Estimates, from a fitted model

For each compound: ML-estimated atomic volume [Å³ per atom]; ML-estimated heat of formation [eV/atom]
NaV(HPO3)2 is 11.53 -2.1
triclinic Lu3O7P (P-1, No. 2) is 12.20 -3.6
RbGa13 is 20.6 -0.09
CuS3Br is 23.0 -0.20
Ba4AgBC4O4 is 18.44 -1.7
Rb2H2PtC4N4O is 17.52 -0.33
rhombohedral TlLuTe2 (R-3m, No. 166) is 32.7 -1.1
monoclinic KBa0.8Sr0.2YGe2O7 (P21/c, No. 14) is 15.99 -2.7